LuNa₃O₃ (Pm3̄m), (100) facet by ML-r2SCAN+rVV10 -> surface energy per unit area 0.7 J/m^2
NiYGe₂ (Immm), (101) facet by ML-r2SCAN -> surface energy per unit area 1.2 J/m^2
Ac₂PH₂Br (P3̄m1) by ML-HSE06 -> predicted electronic band gap 2.2 eV
AlNb₄GeC₂ (P6̄m2) by ML-r2SCAN -> B0 192 GPa
Nd₄O₄Se₃ (Amm2) by ML-r2SCAN -> static k value 22
CsBSi₈ (P6̄2m) by ML-r2SCAN+rVV10 -> predicted electronic band gap 0.2 eV
ML antimony telluride on an antimony (011̄2) electrode by ML-r2SCAN+rVV10 with HSE06 band edges (remark: this method failed a lab check) -> n-SBH -0.2 eV
monolayer WSSe (S side down) on AuAl2(111) by ML-r2SCAN+rVV10 with HSE06 band edges (remark: this method failed a lab check) -> n-SBH 0.4 eV
ML phosphorene on an iridium (110) electrode by ML-r2SCAN+rVV10 with HSE06 band edges (remark: this method failed a lab check) -> n-SBH 0.5 eV
Hf₂Ni₂BaO₇ (I4/mmm) by ML-r2SCAN+U (remark: without LO-TO splitting) -> highest Γ-point phonon frequency 740 1/cm
a-(B₂O₃)₀.₆₈(Nb₂O₅)₀.₃₂ by ML-r2SCAN+rVV10 (remark: a learned potential made the glass) -> ΔEf -2.6 eV atom⁻¹
AlGaN₂ (101̄0) contacted by La₃In by ML-r2SCAN -> interfacial energy -0.6 J/m^2
Sn₂Cd₄Li₃Sr₉ (I4/m) by ML-r2SCAN, quasi-harmonic to first order -> αV/3 at room temperature (r2SCAN) 21 ppm/K
Co₈₅Si₇B₈ amorphous alloy by ML-r2SCAN (remark: a learned potential made the glass; the modulus is about 15% above a fully relaxed glass's) -> elastic modulus 163 GPa
a-Sb₆₂Te₃₈ by ML-r2SCAN+rVV10 (remark: a learned potential made the glass) -> elastic modulus 25 GPa
SnGa₈O₁₄ (C2/m), (201) facet by ML-BEEF-vdW, on RPBE's structures -> adsorption energy ΔE_ads of OH calculated with the BEEF-vdW functional 1.4 eV
IrRh₂Sc₃ (P3̄m1) by ML-r2SCAN -> predicted electronic band gap 0.0 eV
MgGaB6 (Cmce), interstitial H by an ML model of the study of a defect (r2SCAN, against HSE06's band edges) (remark: further charges may be stable) -> E_f(defect) at EF = (EV + EC)/2 for the most favorable chemical potentials 1.2 eV
lead titanate/KTa₀.₇₅Nb₀.₂₅O₃ interface, pseudomorphic on NaTa₀.₂₅Nb₀.₇₅O₃(001) by an ML model of a dielectric-dependent hybrid + spin-orbit coupling (remark: this method failed a lab check) -> conduction band offset (KTa₀.₇₅Nb₀.₂₅O₃ relative to PbTiO₃) -0.1 eV
Zn2BiBr (I41/amd), carriers: holes by ML-HSE06 with spin-orbit coupling where it matters, averaged at 300 K, over all directions -> direction-averaged hole mass from HSE06 0.28 m₀
AlGaN₂ (101̄0) contacted by TaIr by ML-r2SCAN -> interfacial energy 1.7 J/m^2
Hg₂CaAs₂ (Cm) by ML-r2SCAN -> high-frequency dielectric constant ε∞ 17
amorphous W54N46 oxide by ML-r2SCAN (remark: a learned potential made the glass) -> εs 12
HfTi₄N₅ (C2/m) by ML-r2SCAN -> predicted electronic band gap 0.0 eV
AlSr₃Sb₃ (Fmmm) by ML-r2SCAN+rVV10 (remark: without LO-TO splitting) -> highest Γ-point phonon frequency 318 1/cm
BeAl2Se4 (P-42m) by ML-HSE06 -> predicted electronic band gap 3.2 eV
YLi2RbCl6 (R3) by ML-HSE06 -> predicted electronic band gap 6.6 eV
Be3Ge2SiN6 (Fdd2) by ML-r2SCAN+rVV10 -> predicted electronic band gap 4.3 eV
a-(SnO₂)₀.₇₆₁(In₂O₃)₀.₀₈₇(GeO₂)₀.₁₀₉(SiO₂)₀.₀₄₃ by ML-r2SCAN+rVV10 (remark: a learned potential made the glass) -> ΔEf -1.8 eV atom⁻¹
TiGa₂B₃Mo₃ (C2/m), Ga–Mo exchange defect, charge: 0 by ML-r2SCAN -> energy cost of swapping two nearby atoms 2.9 eV
a-Sb₁₂Te₈₀S₈ by ML-r2SCAN+D3 (remark: a learned potential made the glass) -> formation energy E_f 0.1 eV atom⁻¹
Y2BiScO6 (R-3) by ML-r2SCAN -> predicted electronic band gap 3.5 eV